Crystal; Functional; Remark; Work of separation [J/m²]
Ta-terminated ε-TaN-type TaN(0001) covered by Ce(111); ML-r2SCAN+rVV10; this method failed a lab check; 4.06
VN(110) covered by Cu(111); ML-r2SCAN+rVV10; this method failed a lab check; 2.84
IrO₂(100) covered by Na(110); ML-r2SCAN+rVV10; this method failed a lab check; 2.58
S-terminated Ti₂SC(0001) covered by Os(0001); ML-r2SCAN+rVV10; this method failed a lab check; 2.41
β-gallia-type Ga₂O₃(100) covered by Ce(001); ML-r2SCAN+rVV10; this method failed a lab check; 1.70
Si-terminated Mo₃Si(110) covered by Re(0001); ML-r2SCAN+rVV10; this method failed a lab check; 4.43
Pt₂Si(112) covered by In(101); ML-r2SCAN+rVV10; this method failed a lab check; 2.07
HfSi(111) covered by Ni(111); ML-r2SCAN+rVV10; this method failed a lab check; 4.09